Machine-learning estimates, not calculations

| crystal | symmetry | case | theory | remark | result |
|---|---|---|---|---|---|
| α-quartz SiO2 | - | F on O's site next to I on O's site | surrogate HSE06 | shallow levels aren't counted | ε(+2/0) referenced to the valence band edge 3.83 eV |
| monoclinic ZrO2 | P21/c | V_O-V_O pair | estimated HSE06 | shallow levels aren't counted | transition level above valence band (+3/+2) 3.49 eV |
| polar orthorhombic HfO2 | - | F on O's site next to Se on O's site | surrogate HSE06 | shallow levels aren't counted | transition level above valence band (+7/+5) 0.43 eV |
| Hf0.5Zr0.5O2 in hafnia's polar orthorhombic form, with Hf and Zr in alternate (001) planes | - | Sr_Hf-W_Zr complex | surrogate HSE06 | shallow levels aren't counted | transition level above valence band (-3/-4) 5.26 eV |
| alpha-Al2O3 | R-3c | Se occupying one O site and a single H interstitial on neighbouring sites | ML-estimated HSE06 | shallow levels aren't counted | transition level above valence band (+1/-1) 5.65 eV |
| β-Ga2O3 | - | nearest-neighbor pair of an extra, interstitial O atom and interstitial Ga | ML-HSE06 | shallow levels aren't counted | transition level above valence band (+3/+1) 1.72 eV |